{"formula": "Hf2N2S (0001) on Sr3Sn2O7 (100)", "xc": "ML-r²SCAN+rVV10", "remark": "this method failed a lab check", "work of separation [J m⁻²]": 1.2}
{"formula": "VB (010) on Ca2AsI (10-14)", "xc": "ML-r²SCAN+rVV10", "remark": "this method failed a lab check", "work of separation [J m⁻²]": 1.5}
{"formula": "Im-3m Mo(100) on F-43m AlAs(110)", "xc": "ML-r²SCAN+rVV10", "remark": "this method failed a lab check", "work of separation [J m⁻²]": 2.9}
{"formula": "Mo5Ge3 (101) on RuB2 (001), coincidence cell 3", "xc": "ML-r²SCAN+rVV10", "remark": "this method failed a lab check", "work of separation [J m⁻²]": 4.2}
{"formula": "Pm-3n Mo3Ga(100) on P-3m1 CaCd2P2(0001)", "xc": "ML-r²SCAN+rVV10", "remark": "this method failed a lab check", "work of separation [J m⁻²]": 2.3}
{"formula": "PtGe (001) on BiSe2 (100)", "xc": "ML-r²SCAN+rVV10", "remark": "this method failed a lab check", "work of separation [J m⁻²]": 1.2}
{"formula": "Ba3As14 (010) on Si (100)", "xc": "ML-r²SCAN+rVV10", "remark": "this method failed a lab check", "work of separation [J m⁻²]": 1.3}
{"formula": "KHgF3 (110) on ferroelectric orthorhombic HfO2 (110)", "xc": "ML-r²SCAN+rVV10", "remark": "this method failed a lab check", "work of separation [J m⁻²]": 1.9}